Please note that all values here are machine-learned estimates of the indicated method's results, not actual calculations or measurements. Some random noise has been added.

For the binding energy for neutral pair from neutral constituents (positive means attraction) for a complex of the Mo interstitial and N replacing C in 4H-SiC, the estimated HSE value is 1.5 eV.
Entry for the V<sub>P</sub>–N<sub>i</sub> pair in gallium phosphide (GaP): estimated HSE pair binding energy (isolated defects minus complex) for neutral defects = 5.0 eV.
The table lists the estimated HSE binding energy (positive if they attract) (between neutral defects) for Au on Ge's site next to Nb on Ge's site in alpha-quartz GeO2 (P3121) as about 3.7 eV.
The defect-defect binding energy obtained with estimated HSE for the nearest-neighbour pair of P occupying one Te site and an extra Zn atom on the monolayer in single-layer MoTe2 (remark: all defects neutral) is 1.6 eV.
The entry for a Sr–vacancy defect pair ($\mathrm{Sr_{Sn}}$–$\mathrm{V_{Sn}}$) in rutile SnO$_2$ records the estimated HSE binding energy (positive if they attract) (between neutral defects) as 0.0 eV.
For the pairing energy (neutral pair from neutral constituents, positive means attraction) of a pair made of H at an interstitial site and C at an interstitial site (H_i–C_i) in tetragonal germanium dioxide, estimated HSE yields 1.6 eV.
With the estimated HSE functional, the binding energy (positive if they attract) (between neutral defects) for a Mn interstitial neighboring a substitutional Te impurity at the O site in corundum (Al2O3) works out to -0.3 eV.
Entry for the Hf–Nb complex (Hf$_{Zn}$–Nb$_{Zn}$) in wurtzite zinc oxide: estimated HSE binding energy (positive if they attract) (between neutral defects) = about -0.4 eV.
Result for a S–Ru defect pair (Sᵢ–Ru(Ti)) in anatase (titanium(IV) oxide), estimated HSE level, pairing energy (neutral pair from neutral constituents, > 0 is attractive): 1.11 eV.
Within the estimated HSE approximation, the neutral binding energy (referenced to the two isolated neutral defects, positive if pairing is favoured) for the 1NN complex of an added Hf atom on top of the layer with an adsorbed Pd atom in single-layer WS2 takes the value 1.7 eV.
Density functional theory with estimated HSE puts the complex binding energy (neutral pair from neutral constituents, positive means attraction) for oxygen-site silicon paired with a cobalt interstitial defect in α-quartz GeO₂ at 4.89 eV.
What does estimated HSE give for the pairing energy (neutral defects, energy released on pairing) of a nearest-neighbor In_{Mg}–Pt_{Mg} pair in magnesium monoxide? 1.62 eV.
In the estimated HSE description of a vacancy of Ce next to Cr on Ce's site in ceria (CeO2) (Fm-3m), the binding energy (positive if they attract) (between neutral defects) is 1.04 eV.
If you need the binding energy (neutral defects, energy cost of separating the pair) for Cr on Al's site next to S on O's site in α-Al2O3 (R-3c), estimated HSE gives about 0.9 eV.
Estimated HSE puts the binding energy (neutral defects, positive = bound) for Zr incorporated on the Ti sublattice neighboring Be incorporated on the Ti sublattice in rutile titanium dioxide at 0.1 eV.
If you need the E_bind for neutral pair from neutral constituents (energy cost of separating the pair) for the V_O–Mn_i center in bixbyite indium oxide, estimated HSE gives 0.5 eV.
Estimated HSE puts the binding energy of the complex for neutral defects (positive means attraction) for a defect pair of an antimony substitutional on gallium and a cobalt substitutional on gallium in alpha-GaN at about 0.97 eV.
